However they are worded, all statements below give machine-learned estimates of the named method's results, not calculations or measurements. Some random noise has been added.

In this work, the association energy (energy released on pairing, with all species neutral) for the nearest-neighbour pair of an interstitial O atom and interstitial Sc in BAs (F-43m) at the estimated HSE06 level is 1.58 eV.
The value we adopt for the estimated HSE06 pair stabilization energy (energy saved by combining two neutral defects into a neutral complex) of N at an interstitial site and an extra W atom between lattice sites on neighbouring sites in zinc-blende ZnS is 5.2 eV.
The table lists the estimated r2SCAN relaxed film-substrate work of separation for Cr(110) on Sn-ended 211 MAX-type Zr2SnC(0001) with 2.0e14 atoms/cm² of H between them (remark: not checked against measurements) as 3.0 J/m².
The estimated HSE06 number for the pair binding energy of the nearest-neighbour configuration of substitutional F and a substitutional Ni atom in Ge (remark: all defects neutral) is 1.2 eV.
As for an interface between Os and Ge(001) containing Sb at a site normally held by Ge (remark: an idealized interface), the segregation energy (minimum dopant energy over interface sites minus its energy within the semiconductor) with estimated r2SCAN comes out at about -1.19 eV.
Checked the estimated HSE06 neutral-state binding energy for substitutional Zr on the Ga site with an interstitial Cl atom as its nearest neighbour in zinc-blende GaSb and got 1.81 eV.
